Surrogate-model predictions for known or invented materials:

With ML-DFT (r2SCAN), we obtain for Hf₂ZrAu in P4/mmm an estimated E_gap of 0.0 eV.

Calculations on the Rb₂LaAlCu₂S₇(110) surface in I222 with an ML model of the study of adsorption in HSE06+D4 (starting from r2SCAN's structures) yield a ΔE_F* (HSE06+D4) of 0.2 eV.

With ML-r2SCAN+rVV10, we obtain for ZrO₂(111) [Fm3̄m] on a La₂O₃(0001) [P3̄m1] substrate (remark: this method failed a lab check) a work per unit area to separate the interface into two free surfaces of 2.0 J/m^2.

With ML-DFT (r2SCAN), we obtain for In-doped Ag at 550 K a Gibbs energy of GB segregation of -0.1 eV.